These calculated values have been blurred a little, so none is exact

Within approximate HSE, a substitutional Be impurity at the Ga site complexed with a H interstitial defect (Be_Ga–Hᵢ) in zincblende gallium monoarsenide [F-43m, #216] is found to have a binding energy (positive if they attract) (between neutral defects) of 2.23 eV.
A substitutional Si impurity at the Al site complexed with interstitial O (Si_Al–Oᵢ) in alpha-aluminium oxide was studied in approximate HSE, where its binding energy (positive if they attract) (Fermi level at mid-gap) equals 0.46 eV.
Ge on Ga's site next to interstitial H in β-Ga2O3 [C2/m] was studied in approximate HSE, where its binding energy (positive if they attract) (between neutral defects) equals 0.74 eV.
A substitutional N impurity at the O site complexed with a vacant Ga site (N_O–Va_Ga) in indium gallium zinc oxide [P2/m, #10] (alloy with ordered site occupancy) was studied in approximate HSE (remark: the host may rearrange around N_O–v_Ga(+1); the host may rearrange around v_Ga(0); v_Ga can rearrange into a lower defect), where its binding energy (positive if they attract) (N_O(+1) + v_Ga(0) → N_O–v_Ga(+1)) equals 5.23 eV.
Within approximate HSE, a substitutional Mg impurity at the In site complexed with a substitutional Zn impurity at the In site (Mg_In–Zn_In) in bixbyite indium sesquioxide [Ia-3, #206] (remark: the host may rearrange around Mg_In–Zn_In(+1); the host may rearrange around Zn_In(+1)) is found to have a binding energy (positive if they attract) (Mg_In(0) + Zn_In(+1) → Mg_In–Zn_In(+1)) of 1.53 eV.
A substitutional Li impurity at the Ga site complexed with a substitutional Sn impurity at the Ga site (Li_Ga–Sn_Ga) in α-gallium mononitride was studied in approximate HSE, where its binding energy (positive if they attract) (Li_Ga(-1) + Sn_Ga(+1) → Li_Ga–Sn_Ga(0)) equals 0.67 eV.
Substitutional Bi complexed with substitutional N (Bi_Ge–N_Ge) in diamond-cubic germanium was studied in approximate HSE, where its binding energy (positive if they attract) (Bi_Ge(+1) + N_Ge(-1) → Bi_Ge–N_Ge(0)) equals 1.62 eV.
A substitutional La impurity at the Zr site complexed with a substitutional Ti impurity at the Zr site (La_Zr–Ti_Zr) in monoclinic zirconium oxide [P2₁/c, #14] was studied in approximate HSE, where its binding energy (positive if they attract) (La_Zr(-1) + Ti_Zr(0) → La_Zr–Ti_Zr(-1)) equals 0.49 eV.
B on C's site next to Mg on Si's site in 4H-SiC [P63mc] was studied in approximate HSE (remark: B_C–Mg_Si(+3) can rearrange into a lower defect; B_C–Mg_Si can rearrange into a lower defect), where its binding energy (positive if they attract) (Fermi level at the valence band's top) equals 2.93 eV.
Within approximate HSE, Ge on Si's site next to a vacancy of Si in α-quartz SiO2 [P3221] (remark: Ge_Si–v_Si(-1) may not be converged; Ge_Si–v_Si can rearrange into a lower defect) is found to have a binding energy (positive if they attract) (Ge_Si(0) + v_Si(-1) → Ge_Si–v_Si(-1)) of 1.4 eV.
A substitutional Sc impurity at the Hf site complexed with a substitutional Y impurity at the Hf site (Sc_Hf–Y_Hf) in baddeleyite-type hafnium dioxide was studied in approximate HSE, where its binding energy (positive if they attract) (between neutral defects) equals 0.77 eV.
A substitutional B impurity at the Ge site complexed with a substitutional B impurity at the Si site (B_Ge–B_Si) in zincblende SiGe [F-43m, #216] (alloy with ordered site occupancy) was studied in approximate HSE (remark: B_Si(-1) can rearrange into a lower defect), where its binding energy (positive if they attract) (Fermi level at the valence band's top) equals -0.87 eV.
Within approximate HSE, a substitutional Sr impurity at the La site complexed with a H interstitial defect (Sr_La–Hᵢ) in rhombohedral lanthanum aluminum oxide is found to have a binding energy (positive if they attract) (Sr_La(0) + H_i(+1) → Sr_La–H_i(+1)) of 0.16 eV.
A substitutional Cu impurity at the Zn site complexed with a Li interstitial defect (Cu_Zn–Liᵢ) in zincite (zinc monoxide) was studied in approximate HSE, where its binding energy (positive if they attract) (Fermi level at mid-gap) equals 0.29 eV.
Within approximate HSE, a substitutional Cl impurity at the Te site complexed with a substitutional Cl impurity at the Te site (Cl_Te–Cl_Te) in cubic cadmium(II) telluride is found to have a binding energy (positive if they attract) (Fermi level at the valence band's top) of 0.24 eV.
Within approximate HSE, a N antisite on the B site complexed with a H interstitial defect (N_B–Hᵢ) in hexagonal boron nitride (remark: the host may rearrange around N_B(-1)) is found to have a binding energy (positive if they attract) (N_B(-1) + H_i(-1) → N_B–H_i(-2)) of 1.92 eV.
Substitutional Zn complexed with a Co interstitial defect (Zn_Si–Coᵢ) in diamond cubic elemental silicon [Fd-3m, #227] was studied in approximate HSE, where its binding energy (positive if they attract) (Fermi level at the valence band's top) equals 0.67 eV.
B on Si's site next to Mg on Si's site in β-Si3N4 [P63/m] was studied in approximate HSE, where its binding energy (positive if they attract) (B_Si(-1) + Mg_Si(-1) → B_Si–Mg_Si(-2)) equals 0.01 eV.
P on In's site next to Se on P's site in zinc-blende InP [F-43m] was studied in approximate HSE, where its binding energy (positive if they attract) (P_In(0) + Se_P(+1) → P_In–Se_P(+1)) equals 0.9 eV.
A substitutional C impurity at the O site complexed with a substitutional Sr impurity at the Hf site (C_O–Sr_Hf) in hafnium zirconate [Pc, #7] (alloy with ordered site occupancy) was studied in approximate HSE, where its binding energy (positive if they attract) (C_O(+1) + Sr_Hf(-2) → C_O–Sr_Hf(-1)) equals 0.77 eV.
Ta on W's site next to a vacancy of W in 2H-WSe2 [P63/mmc] was studied in approximate HSE, where its binding energy (positive if they attract) (Ta_W(-1) + v_W(0) → Ta_W–v_W(-1)) equals -0.08 eV.
Substitutional Ge complexed with substitutional O (Ge_C–O_C) in cubic diamond (carbon) was studied in approximate HSE, where its binding energy (positive if they attract) (Ge_C(0) + O_C(+1) → Ge_C–O_C(+1)) equals 1.94 eV.
A vacant O site complexed with a vacant O site (Va_O–Va_O) in rutile titanium(IV) oxide [P4₂/mnm, #136] was studied in approximate HSE (remark: sensitive to the host's soft mode; v_O–v_O(+4) may not be converged), where its binding energy (positive if they attract) (v_O(+2) + v_O(+2) → v_O–v_O(+4)) equals 0.26 eV.
Nb on W's site next to O on S's site in 2H-WS2 [P63/mmc] was studied in approximate HSE, where its binding energy (positive if they attract) (Nb_W(-1) + O_S(0) → Nb_W–O_S(-1)) equals 0.34 eV.
Within approximate HSE, a vacant O site complexed with a vacant Sc site (Va_O–Va_Sc) in C-type scandium(III) oxide is found to have a binding energy (positive if they attract) (v_O(0) + v_Sc(-3) → v_O–v_Sc(-3)) of 0.01 eV.
Within approximate HSE, a substitutional Si impurity at the Y site complexed with a substitutional Zr impurity at the Y site (Si_Y–Zr_Y) in cubic yttrium(III) oxide [Ia-3, #206] is found to have a binding energy (positive if they attract) (Si_Y(+2) + Zr_Y(+1) → Si_Y–Zr_Y(+3)) of -0.36 eV.
Li on Be's site next to a vacancy of Be in wurtzite BeO [P63mc] was studied in approximate HSE (remark: Li_Be–v_Be can rearrange into a lower defect), where its binding energy (positive if they attract) (Li_Be(-1) + v_Be(0) → Li_Be–v_Be(-1)) equals 0.41 eV.
P on Te's site next to a vacancy of Zn in ZnTe [F-43m] was studied in approximate HSE (remark: the host may rearrange around P_Te–v_Zn(+1); P_Te–v_Zn can rearrange into a lower defect), where its binding energy (positive if they attract) (P_Te(-1) + v_Zn(0) + 2 h⁺ → P_Te–v_Zn(+1)) equals 1.11 eV.
A substitutional F impurity at the S site complexed with a substitutional Nb impurity at the Mo site (F_S–Nb_Mo) in 2H-molybdenum(IV) sulfide [P6₃/mmc, #194] was studied in approximate HSE, where its binding energy (positive if they attract) (Fermi level at the valence band's top) equals 0.82 eV.
P on Si's site next to interstitial H in HfSiO4 [I41/amd] was studied in approximate HSE, where its binding energy (positive if they attract) (Fermi level at mid-gap) equals -0.49 eV.
A substitutional F impurity at the O site complexed with a substitutional Sc impurity at the Ti site (F_O–Sc_Ti) in antiferrodistortive strontium titanium oxide was studied in approximate HSE (remark: sensitive to the host's soft mode; the perfect host can distort, which the reference lacks), where its binding energy (positive if they attract) (Fermi level at the host's own trapped hole's level) equals -0.15 eV.
A vacant Al site complexed with a vacant As site (Va_Al–Va_As) in B3 aluminium arsenide was studied in approximate HSE (remark: v_Al can rearrange into a lower defect), where its binding energy (positive if they attract) (Fermi level at mid-gap) equals 2.45 eV.